A fitted model's guesses for real and hypothetical materials (not calculations).

We ran ML-r2SCAN meta-GGA on monoclinic Y₄HgS₇ [Cm] (remark: without LO-TO splitting) and found that its highest Γ-point phonon frequency is 340 cm⁻¹.
When a-Hf₂₅.₇Si₁₁.₅O₃₉.₆N₂₃.₂ is calculated with ML-r2SCAN with HSE06's shift (remark: a learned potential made the glass; this method failed a lab check), the predicted Tauc bandgap E_g is 3.8 eV.